MoCu2Na4O8 (space group P42mc, tetragonal) was studied in ML-HSE, where its predicted bandgap energy equals 2.4 eV.
The (101) surface of BaNd2CdS5 (space group I4/mcm) was studied in ML-r²SCAN, where its surface energy per unit area equals 0.7 J/m².
Within ML-r²SCAN, Hf2SnGeO8 (space group I-42m, tetragonal) is found to have a bulk modulus K of 220 GPa.
Within ML-r2SCAN+U+rVV10, SrF2·2H2O (space group C2/m) is found to have an average electron effective mass of 0.5 m0.
Within ML-r2SCAN+rVV10, SnO2-La2O3 glass (molar ratio 72.6:27.4) (remark: a learned potential made the glass) is found to have a formation energy of -2.6 eV per atom.
Within ML-r²SCAN, Nd3NiAlSe7 (space group P63) is found to have a bulk modulus K of 54 GPa.
P63/mmc MnTe(0001) on P42/mnm MgF2(100) was studied in ML-r2SCAN+rVV10 with HSE06 band edges, where its valence band step from MgF2 to MnTe equals 6.0 eV.
Within ML-r²SCAN, Sc2Ge19Te3S22 (space group I4mm, tetragonal) is found to have a bulk modulus K of 38 GPa.
Within ML-r2SCAN+rVV10 with HSE06 band edges, the cubic KCl(100)/cubic InP(110) interface is found to have a valence band step from InP to KCl of -2.9 eV.
Within ML-r²SCAN, Zr2RuGe2 (space group C2/m) is found to have an unscreened plasma frequency of 2.6 eV.
Nd24WSc7O48 (space group P1, triclinic) was studied in ML-r²SCAN (remark: 4f levels left out), where its predicted bandgap energy equals 1.2 eV.
VTi3Ge2C2 (space group P3m1, trigonal) was studied in ML-r²SCAN, where its bulk modulus K equals 174 GPa.
Within ML-HSE, AlCrSe2 (space group R-3m, rhombohedral) is found to have a predicted bandgap energy of 0.0 eV.
Within ML-r²SCAN, Hf3Si2 in contact with Ga2AsP(001) is found to have an interfacial energy γ of 0.5 J/m².
LaAlO3(10−14) (rhombohedral perovskite structure) with a Pt(001) overlayer was studied in ML-r2SCAN+rVV10 with HSE06 band edges, where its φ_Bn equals 2.4 eV.
Within ML-RPBE, the Ga2Y3GeSbAs2(11-20) surface (space group P3m1, trigonal) is found to have an E_ads(O) from RPBE of -1.2 eV.
Within ML-r²SCAN, AlCrTi (space group Amm2, orthorhombic) is found to have an unscreened plasma frequency of 1.6 eV.
Within ML-r2SCAN with HSE06's shift, Y2O3-Lu2O3 glass (45 mol% Lu2O3, balance Y2O3) (remark: a learned potential made the glass; this method failed a lab check) is found to have a predicted optical band gap (Tauc) of 5.1 eV.
Within ML-r²SCAN, Fe in contact with InAlP2(110) is found to have an interfacial energy γ of 3.4 J/m².
Within an ML model of a dielectric-dependent hybrid with spin–orbit coupling, the junction between Na0.5K0.5TaO3 and Pb0.5Sr0.5TiO3, pseudomorphic on CaHf0.25Ti0.75O3(001) (remark: this method failed a lab check) is found to have a valence band step from Sr0.5Pb0.5TiO3 to K0.5Na0.5TaO3 of -1.5 eV.
Within ML-HSE, K4(OCN)Br3 (space group Pnma) is found to have a predicted bandgap energy of 5.6 eV.
Ag2ZnSnSe2S2 (space group C2) was studied in ML-r2SCAN+rVV10, where its average electron effective mass equals 0.12 m0.
Within ML-r2SCAN+rVV10, OsB2(110) (ruthenium diboride structure) with a Ta(110) overlayer (remark: this method failed a lab check) is found to have an interfacial work of separation of 5.2 J/m².
Bi10SiF6 (space group P-1, triclinic) was studied in ML-r²SCAN, where its formation enthalpy equals -1.3 eV per atom.